* Sc4TaGe4Ir3 [P4/nmm]: ML-DFT-r2SCAN bulk modulus B 146 GPa
* rock-salt LaBi(100)/orthorhombic SrV2O6(001): ML-r2SCAN+rVV10 with HSE06 band edges (remark: this method failed a lab check) Ec − EF at the interface 0.5 eV
* hexagonal Mg(10-10)/cubic MgAl2O4(110): ML-r2SCAN+rVV10 with HSE06 band edges (remark: this method failed a lab check) Ec − EF at the interface 2.5 eV
* GeC [P42/mnm]: ML-r2SCAN, averaged at 300 K, over all directions average effective mass of holes 0.7 m_0
* rhombohedral NaInSe2(10-11)/hexagonal BN(0001): ML-r2SCAN+rVV10 with HSE06 band edges VBO (NaInSe2 − BN) 1.2 eV
* glassy iron-cobalt-boron (50 at.% Fe, 23 at.% Co and 27 at.% B): ML-DFT-r2SCAN (remark: a learned potential made the glass) formation energy relative to the pure elements 0.0 eV/atom
* glassy zirconium-molybdenum-silicon (77 at.% Zr, 18 at.% Mo and 5 at.% Si): ML-DFT-r2SCAN (remark: a learned potential made the glass; the modulus is about 15% above a fully relaxed glass's) Young's modulus 77 GPa
* K3Mg2RbSn2 [Pm, #6]: ML-DFT-r2SCAN E_f -0.2 eV/atom